Output of a DFT surrogate (not calculations).

According to ML-r²SCAN+rVV10 with HSE06 band edges, Fm-3m CaS(100) on Cmcm KCuO2(010), fit 2 has a VBO (CaS − KCuO2) of -0.16 eV.

According to ML-r²SCAN+rVV10 with HSE06 band edges, the rhombohedral strontium nitride bromide (0001)/cubic sodium chloride (100) heterojunction has a VBO (Sr2NBr − NaCl) of 2.03 eV.

According to ML-r²SCAN+rVV10 with HSE06 band edges, the rhombohedral boron subphosphide (0001)/rhombohedral TlErS2(0001) heterojunction (remark: 4f levels left out) has a VBO (B6P − TlErS2) of -2.01 eV.

At the ML-r²SCAN+rVV10 with HSE06 band edges level, the tetragonal bismuth oxyfluoride (001)/wolframite-type indium niobate (110) heterojunction shows a VBO (BiOF − InNbO4) of -0.02 eV.

According to ML-r²SCAN+rVV10 with HSE06 band edges, I-42d CdSiAs2(110) on C2/c Nb2O5(100), fit 3 has a VBO (CdSiAs2 − Nb2O5) of 3.37 eV.

At the ML-r²SCAN+rVV10 with HSE06 band edges level, the tetragonal rubidium tetrafluoroaluminate (001)/cubic yttrium oxide (110) heterojunction shows a VBO (RbAlF4 − Y2O3) of -3.21 eV.

According to ML-r²SCAN+rVV10 with HSE06 band edges, the α-CaF2(110)/orthorhombic beryllium silicon nitride (010) heterojunction has a VBO (CaF2 − BeSiN2) of -3.99 eV.

According to ML-r²SCAN+rVV10 with HSE06 band edges, the tetragonal BaZrN2(001)/hexagonal molybdenum disulfide (0001) heterojunction has a VBO (BaZrN2 − MoS2) of 0.73 eV.

According to ML-r²SCAN+rVV10 with HSE06 band edges, the rhombohedral gallium oxide (01-12)/cubic zinc selenide (110) heterojunction has a VBO (Ga2O3 − ZnSe) of -2.51 eV.

At the ML-r²SCAN+rVV10 with HSE06 band edges level, the tetragonal lead chlorofluoride (001)/orthorhombic Ba2ZnAs2(110) heterojunction shows a VBO (PbClF − Ba2ZnAs2) of -4.04 eV.

At the ML-r²SCAN+rVV10 with HSE06 band edges level, the rhombohedral copper aluminum oxide (01-12)/monoclinic tantalum oxynitride (100) heterojunction shows a VBO (CuAlO2 − TaON) of 1.16 eV.

According to ML-r²SCAN+rVV10 with HSE06 band edges, the rhombohedral bismuth telluride (0001)/tetragonal AgLaOS(001) heterojunction has a VBO (Bi2Te3 − AgLaOS) of -0.51 eV.

At the ML-r²SCAN+rVV10 with HSE06 band edges level, the hexagonal boron nitride (0001)/cubic ceria(111) heterojunction shows a VBO (BN − CeO2) of 1.12 eV.

According to ML-r²SCAN+rVV10 with HSE06 band edges, the hexagonal lanthanum bromide (10-11)/rhombohedral RbTmS2(10-14) heterojunction (remark: 4f levels left out) has a VBO (LaBr3 − RbTmS2) of -1.34 eV.

At the ML-r²SCAN+rVV10 with HSE06 band edges level, the cubic rubidium fluoride (100)/rhombohedral RbNdS2(10-11) heterojunction (remark: 4f levels left out) shows a VBO (RbF − RbNdS2) of -2.38 eV.

At the ML-r²SCAN+rVV10 with HSE06 band edges level, the rhombohedral RbLaS2(0001)/antifluorite sodium telluride (111) heterojunction shows a VBO (RbLaS2 − Na2Te) of -0.44 eV.

At the ML-r²SCAN+rVV10 with HSE06 band edges level, the monoclinic yttrium tantalate (001)/orthorhombic strontium zinc oxide (001) heterojunction, fit 2 shows a VBO (YTaO4 − SrZnO2) of -0.76 eV.

At the ML-r²SCAN+rVV10 with HSE06 band edges level, P42/mnm MnF2(100) on P-3m1 CaMg2As2(0001) shows a VBO (MnF2 − CaMg2As2) of -2.71 eV.

According to ML-r²SCAN+rVV10 with HSE06 band edges, the rhombohedral RbSmO2(10-14)/trigonal SrMg2Bi2(0001) heterojunction (remark: 4f levels left out) has a VBO (RbSmO2 − SrMg2Bi2) of -3.63 eV.

According to ML-r²SCAN+rVV10 with HSE06 band edges, the tetragonal tin monoxide (001)/trigonal AgScSe2(10-10) heterojunction has a VBO (SnO − AgScSe2) of 0.52 eV.

According to ML-r²SCAN+rVV10 with HSE06 band edges, the cubic magnesium silicide (111)/orthorhombic ruthenium diantimonide (110) heterojunction has a VBO (Mg2Si − RuSb2) of 0.31 eV.

According to ML-r²SCAN+rVV10 with HSE06 band edges, P21 HfZrO4(001) [ferroelectric hafnia (100)] on I-4 Cu2ZnSnS4(100) has a VBO (HfZrO4 − Cu2ZnSnS4) of -3.02 eV.

According to ML-r²SCAN+rVV10 with HSE06 band edges, the orthorhombic NdRhO3(100)/tetragonal InGaAs2(100) [zincblende (110)] heterojunction (remark: 4f levels left out) has a VBO (NdRhO3 − InGaAs2) of -0.90 eV.

According to ML-r²SCAN+rVV10 with HSE06 band edges, F-43m CdSe(110) on C2/c CaAl4O7(100) has a VBO (CdSe − CaAl4O7) of 1.78 eV.